Surrogate-model predictions

[surrogate HSE06] zinc-blende InP (F-43m), Ca on In's site next to F on P's site (remark: shallow levels aren't counted): transition level ε(0/1-) measured from the VBM = 1.26 eV
[ML-predicted HSE06] ordered Hf0.5Zr0.5O2 (Pc), pair made of an O monovacancy and Zr-site Ag (V_O–Ag_Zr), alloy in an ordered configuration: pair binding energy ((Ag_Zr-V_O)^5- from Ag_Zr^3- + V_O^2-, isolated defects minus complex) = 0.41 eV
[ML-r2SCAN] ZrO2 (P42/nmc), C migration by the interstitial mechanism, tetragonal, charge -2: migration barrier = 1.52 eV
[ML-r2SCAN] Si (Fd-3m), Ni migration by the interstitial mechanism, diamond-cubic, charge +2: migration barrier = 0.54 eV
[surrogate HSE06] baddeleyite-type HfO2, pair made of Hf-site P and Hf-site Fe (P_Hf–Fe_Hf): pair binding energy (Fermi level at the host's own trapped hole's level, isolated defects minus complex) = 0.19 eV
[estimated HSE06] wurtzite AlN (P63mc), Be on Al's site next to Sn on Al's site (remark: shallow levels aren't counted): transition level ε(1+/0) measured down from the CBM = 5.14 eV
[ML-HSE06] fluorite CaF2, pair made of a Ca monovacancy and F-site Br (V_Ca–Br_F): pair binding energy (neutral defects, isolated defects minus complex) = 4.24 eV
[ML-predicted HSE06] sapphire (Al2O3), pair made of Na in an interstitial position and Al-site Ti (Na_i–Ti_Al): pair binding energy (neutral defects, isolated defects minus complex) = 2.69 eV
[ML-predicted HSE06] diamond-cubic Ge (Fd-3m), pair made of C in an interstitial position and a monovacancy (C_i–V_Ge) (remark: shallow levels aren't counted): transition level ε(0/1-) measured from the VBM = 0.32 eV
[estimated HSE06] molybdenite (MoS2) (P6_3/mmc), pair made of K in an interstitial position and S-site C (K_i–C_S) (remark: shallow levels aren't counted): transition level ε(0/1-) measured from the VBM = 0.84 eV
[ML-predicted HSE06] α-GaN, pair made of Cu in an interstitial position and N-site Te (Cu_i–Te_N): pair binding energy (neutral defects, isolated defects minus complex) = 1.12 eV
[estimated HSE06] wurtzite BeO, pair made of Co in an interstitial position and O-site F (Co_i–F_O) (remark: shallow levels aren't counted): transition level ε(3+/2+) measured from the VBM = 2.93 eV